## rhombohedral Sn₅Te₆ [#166], neutral tellurium vacancy, Te-rich
ML-r2SCAN+rVV10 results
formation enthalpy: 1.15 eV

## Sr2MgZn2 [Immm], neutral Zn vacancy, Zn-rich
ML-r2SCAN meta-GGA results
formation enthalpy: 0.76 eV

## orthorhombic Hf₂Si₃ [#43], neutral silicon vacancy, Si-rich
ML-r2SCAN meta-GGA results
formation enthalpy: 1.22 eV

## Y2Sc [R3m], neutral Y vacancy, Y-rich
ML-r2SCAN meta-GGA results
formation enthalpy: 1.80 eV